Machine-learning estimates, not calculations

ML-estimated r2SCAN+rVV10 run on ScNbO₄(110) covered by ThCu₂P₂(10-11) finished: W_sep = 1.07 J/m2
ML-estimated r2SCAN+rVV10 run on I4/mmm In(110) on Pm-3m CsBr(110) (remark: this method failed a lab check: work of separation) finished: W_sep = 0.29 J/m2
ML-estimated r2SCAN+rVV10 run on ZrRu(110) covered by W₂B(001) finished: W_sep = 5.02 J/m2
ML-estimated r2SCAN+rVV10 run on ZnSe(100) covered by CaHI(001) finished: W_sep = 0.31 J/m2